# Predictions of a model fitted to DFT (not simulated directly)

Calculations on cubic ZnS(110)/ZnPtF₆(011̄2) with ML-r2SCAN+rVV10 with HSE06 band edges yield a valence band offset of ZnS with respect to ZnPtF₆ of 2.39 eV.
With ML-r2SCAN+rVV10 with HSE06 band edges, we obtain for c-BN(110)/CaGeN₂(100) a valence band offset of BN with respect to CaGeN₂ of -0.60 eV.